Surrogate-model predictions

| crystal | method | ideal work of separation (W_sep) [J m-2] |
|---|---|---|
| cubic SrO(100) deposited on tetragonal Ca4As2O(001) | surrogate r²SCAN+rVV10 | 0.68 |